Approximate values from a learned model:

[ML-r²SCAN+rVV10] a-Zr₀.₆₆B₀.₂H₀.₀₈C₀.₀₆ (2.560 g/cm3) (remark: a learned potential made the glass): per-atom formation energy = -0.11 eV atom⁻¹